None of the values below was calculated or measured; each is a machine-learned estimate of what the named method would yield. Some random noise has been added.

If you need the work of adhesion (energy per area to part the interface into relaxed surfaces, leaving the impurity where the energy is lower) for the CuZn(110)/Zr-terminated zirconium tin carbide (0001) boundary decorated with P at a dose of 8.2e14 cm^-2 (remark: this method has passed no lab check, and failed one on pairs that react), ML-estimated r2SCAN+rVV10 gives 2.4 J/m2.
The binding energy for neutral pair from neutral constituents (> 0 is attractive) for the complex formed by an interstitial Pd atom and an interstitial Pt atom in cubic calcium fluoride (Fm-3m), according to ML-estimated DFT-HSE06, is 2.1 eV.
ML-estimated r2SCAN+rVV10 | strontium(111) bonded to Al-terminated Ti₂AlC(0001) with 12.4 atoms/nm² of P in between (remark: this method has passed no lab check, and failed one on pairs that react) | work of separation (relaxed separated slabs minus the joined interface, per unit area, with the impurity on its preferred side) | about 1.4 J/m2
Using ML-estimated DFT-r2SCAN, we find that the interfacial work of separation for cobalt(0001) on rutile-structured titanium dioxide (101) with an amount of Mn equivalent to 0.53 ML where the two meet (remark: not checked against measurements) is 1.9 J/m2.
In this work, the segregation energy (final minus initial energy as the dopant leaves the semiconductor interior for the best interface site) for substitutional P on the Si site at the buried interface of lanthanum hexaboride-covered silicon(111) (remark: an idealized interface) at the ML-estimated DFT-r2SCAN level is -0.5 eV.
If you need the incremental interstitial binding energy for the Cl_i defect held at a monovacancy with one Se substituted in its first shell in Ge (remark: all defects neutral), ML-estimated DFT-HSE06 gives 2.6 eV.
The association energy for neutral defects (energy released on pairing) for a complex of Li on a lattice site and Re on a lattice site in α-Ge, according to ML-estimated DFT-HSE06, is 1.67 eV.
The ML-estimated DFT-HSE06 number for the pair binding energy (positive if bound) for neutral defects of a Ni interstitial defect paired with a substitutional Sr impurity at the Si site (Ni(i)–Sr(Si)) in sinoite (Si2N2O) is 6.51 eV.
For reference, the ML-estimated DFT-HSE06 sequential binding energy (energy with which the preformed neutral cluster holds one further neutral interstitial) for the dopant-decorated vacancy TeV in diamond cubic elemental silicon (No. 227) after capturing interstitial Ta is 3.0 eV.
With ML-estimated DFT-r2SCAN, the segregation energy for the Pd interstitial placed at the copper diselenide (relaxed from COD 4105298)-on-silicon(001) interface (remark: an idealized interface) is -0.75 eV.
For a system consisting of one Sb atom in place of a host Si atom at the junction of zirconium (hcp) and silicon(111) (remark: an idealized interface), the ML-estimated DFT-r2SCAN segregation energy (dopant energy at the best interface site minus that inside the semiconductor) is about -1.07 eV.
